To the reader: each result here is what a machine-learned model estimates the named functional would give, not a calculation or measurement. Some random noise has been added.

The surrogate r2SCAN+rVV10 data give the work of separation (relaxed separated slabs minus the joined interface, per unit area, with the impurity on its preferred side) for the Cu(111)/HfSiO4(100) (zircon structure) stack with Mn at 0.14 monolayer coverage between the layers (remark: this method failed a lab check: a work of adhesion's change between two substrates) as about 1.1 J/m².
For an overlayer of Pt(111) on MgGa2O4(001) (spinel structure) with 0.81 ML of Ti at the buried interface (remark: this method failed a lab check: a work of adhesion's change between two substrates), the relaxed separation work (lower of the values for leaving the impurity on the film or on the substrate) at the surrogate r2SCAN+rVV10 level of theory is 2.1 J/m2.
Going by surrogate HSE06, the binding energy (drop in energy from two distant neutral defects to one neutral pair) for the nearest-neighbour configuration of interstitial Zr and an empty In lattice site in zinc-blende InP should be 4.6 eV.
The surrogate HSE06 result for the complex binding energy (sum of the two neutral formation energies minus that of the neutral pair) of a single Cd atom replacing Ge directly beside the Bi_Ge substitutional defect in SiGe, ordered as zinc blende (the real alloy is random) is about 1.3 eV.
